Machine-learning estimates for materials that may not exist (not simulated directly).

Crystal, Space group, Case, Theory, Remark, Result
Ag2Sb2(C2O4)F6, C2/c, -, ML-r2SCAN meta-GGA, -, hole mass 3.7 m_e
"melt-quenched amorphous indium tin aluminum zinc oxide (Sn/(In+Sn+Al+Zn) = 0.12, Al/(In+Sn+Al+Zn) = 0.11, Zn/(In+Sn+Al+Zn) = 0.1)", -, -, ML-r2SCAN+rVV10, a learned potential made the glass, density 6.43 g/cm³
AcSnGe, I41md, -, ML-r2SCAN meta-GGA, -, plasma frequency 3.60 eV
Tl6In4Sn3Ge2O8F12, Pnma, -, ML-r2SCAN meta-GGA, -, electronic permittivity 4.05
I-4 ZnAl2Te4(100) on Ibam SiS2(110), -, -, ML-r2SCAN+rVV10 with HSE06 band edges, -, valence offset (film less substrate) 0.67 eV
HgCd2SeS2, Cmc21, -, ML-r2SCAN meta-GGA, -, electronic permittivity by r2SCAN 6.89
BaPd5Sb2, Immm, -, ML-r2SCAN meta-GGA, -, predicted band gap 0.00 eV
Ba4Ca2Sn9O24, C2/m, temperature: 300, ML-r2SCAN meta-GGA, -, mean lattice thermal conductivity with one isotope of each element at 300 K by the Boltzmann equation in r2SCAN 5.2 W/(m K)
"melt-quenched amorphous Se-Sb-Ge (23 at.% Sb and 22 at.% Ge, balance Se)", -, -, ML-r2SCAN+rVV10, a learned potential made the glass, formation energy -0.17 eV/atom
"melt-quenched amorphous silicon lead zinc oxide (Pb/(Si+Pb+Zn) = 0.38, Zn/(Si+Pb+Zn) = 0.09)", -, -, ML-r2SCAN+rVV10, a learned potential made the glass, density 5.20 g/cm³
MgS0.4375Se0.5625/Al0.75Ga0.25As0.8125P0.1875 heterojunction grown on GaAs(110), -, -, ML-HSE06 + spin-orbit coupling, this method failed a lab check, electron barrier from the first layer into the second -0.10 eV
F-43m LiZnP(110) on P63/mmc LiNbO2(0001), -, -, ML-r2SCAN+rVV10 with HSE06 band edges, -, valence offset (film less substrate) -0.75 eV
Mg2Si2As3P, C2, at 300 K, ML-r2SCAN meta-GGA, -, isotopically pure lattice thermal conductivity 18.0 W/(m K)
α-PbO2-type ZnF2, -, T = 300 K, ML-r2SCAN+U, -, isotopically pure lattice thermal conductivity 5.5 W/(m K)
LuTaO4, C2/c, magnesium on the lutetium site, ML-HSE06 hybrid DFT, further charges may be stable, transition level above valence band (0/-1) 0.58 eV
MnCu4Ga, Pmmm, -, "ML-r2SCAN, quasi-harmonic to first order", -, mean linear thermal expansion at 300 K by r2SCAN 17.0 10⁻⁶/K
"melt-quenched amorphous Ge-Ta-Se-Al (26 at.% Ta, 18 at.% Se and 6 at.% Al, balance Ge)", -, -, ML-r2SCAN+rVV10, a learned potential made the glass, density 8.01 g/cm³
Cs2CoS2, Ibam, -, ML-r2SCAN+rVV10 and HSE06, -, static permittivity 7.5
amorphous Si34B29Al27Ti10 oxide, -, -, ML-r2SCAN+rVV10, a learned potential made the glass, density 2.42 g/cm³
SrMg2WN4, Pmn21, T = 300 K, ML-r2SCAN meta-GGA, -, isotopically pure lattice thermal conductivity 10.0 W/(m K)
"melt-quenched amorphous As-Si-Se (28 at.% Si and 16 at.% Se, balance As)", -, -, ML-r2SCAN+rVV10, a learned potential made the glass, Young's modulus 34.9 GPa
monolayer Bi2Te3/RuAl (110), -, -, ML-r2SCAN+rVV10 with HSE06 band edges, this method failed a lab check, electron barrier -0.53 eV
monolayer SnSe/TaC (100), -, -, ML-r2SCAN+rVV10 with HSE06 band edges, this method failed a lab check, electron barrier 0.36 eV
"melt-quenched amorphous Ge-Te-Se (28 at.% Te and 12 at.% Se, balance Ge)", -, -, ML-r2SCAN+rVV10, a learned potential made the glass, density 5.30 g/cm³